* amorphous Si–Sr–Al–O (22.5 at.% Si, 9.7 at.% Sr, 5.2 at.% Al and 62.5 at.% O): an ML model of a learned potential density 2.95 g/cm³
* 1L phosphorene supported on HfSiS: ML-r²SCAN+rVV10 with HSE06 band edges (remark: this method failed a lab check) electron barrier 0.79 eV
* PtGeSe (P213), (100) surface: ML-DFT (r2SCAN) ionization energy 5.37 eV
* CaMo2O5(SO3)2 (P-1, No. 2): ML-r²SCAN+rVV10 shear modulus 36.3 GPa
* Ba3AlFeO6 (R-3, No. 148): ML-PBE0 formation energy -2.64 eV per atom
* Cu2GeO3 (Imm2, No. 44), V_Ge^{0} defect, germanium chemical potential at its upper limit: ML-DFT (r2SCAN) formation energy 2.67 eV
* CaTe3Pt16O20 (P-3m1, No. 164): ML-r²SCAN+rVV10 plasma frequency 2.38 eV
* Pt3Sn(111) on AlF3(10−10) (rhombohedral trifluoride structure): ML-r²SCAN+rVV10 with HSE06 band edges electron barrier 2.71 eV
* film of P4_2/mnm nickel fluoride (110) on P6_3/mmc terbium(0001): ML-r²SCAN+rVV10 (remark: this method failed a lab check) work of separation 3.23 J/m²
* Ba6YSc2Au6 (Amm2, No. 38): ML-DFT (r2SCAN) bulk modulus 31.2 GPa
* Gd2Zr6Ga4Sb9As3 (P-4m2): ML-DFT (r2SCAN) bulk modulus 91 GPa
* Sr6Br7Cl5 (Amm2, No. 38): ML-r²SCAN+rVV10 electron effective mass 0.48 electron masses